PdBi2 contact on 3C-SiC(001); ML-r²SCAN with HSE06 band edges (remark: this method failed a lab check); barrier height ΦBn: 0.7 eV
ScZn12 contact on BP(110); ML-r²SCAN with HSE06 band edges (remark: this method failed a lab check); barrier height ΦBn: 1.3 eV
ZrGa contact on 6H-SiC(0001); ML-r²SCAN with HSE06 band edges (remark: this method failed a lab check); barrier height ΦBn: 0.8 eV
PtTe2 contact on InAlAs2(110); ML-r²SCAN with HSE06 band edges (remark: this method failed a lab check); barrier height ΦBn: 0.7 eV
ScNi2 contact on ZnTe(110); ML-r²SCAN with HSE06 band edges (remark: this method failed a lab check); barrier height ΦBn: 0.8 eV
HfRh3 contact on AlN(10-10); ML-r²SCAN with HSE06 band edges (remark: this method failed a lab check); barrier height ΦBn: 3.0 eV
HfSi2 contact on 4H-SiC(0001); ML-r²SCAN with HSE06 band edges (remark: this method failed a lab check); barrier height ΦBn: 1.2 eV
Ni2In3 contact on Si(111); ML-r²SCAN with HSE06 band edges (remark: this method failed a lab check); barrier height ΦBn: 0.6 eV
Zr5Ge3 contact on β-Ga2O3(100); ML-r²SCAN with HSE06 band edges (remark: this method failed a lab check); barrier height ΦBn: 0.1 eV
Cr3B4 contact on AlGaN2(000-1); ML-r²SCAN with HSE06 band edges (remark: this method failed a lab check); barrier height ΦBn: 1.5 eV
NbB contact on ZnTe(001); ML-r²SCAN with HSE06 band edges (remark: this method failed a lab check); barrier height ΦBn: 1.4 eV
Nb2AlC contact on Ga2AsSb(110); ML-r²SCAN with HSE06 band edges (remark: this method failed a lab check); barrier height ΦBn: -0.1 eV